{"compound": "SrGeAs2", "space_group": "I-42d", "system": "As monovacancy (VAs), Δμ at the growth limit of lowest defect ΔHf", "method": "ML-r2SCAN with HSE06 band edges", "remark": "further charges may be stable", "ΔHf (EF = E_VBM + Eg/2) [eV]": 1.20}
{"compound": "Al2MgGeN4", "space_group": "I-42m", "system": "Cl interstitial (Cl_{i})", "method": "an ML model of the study of a defect (r2SCAN, against HSE06's band edges)", "remark": "further charges may be stable", "defect formation enthalpy at mid-gap EF under the growth conditions most favourable to the defect [eV]": 8.32}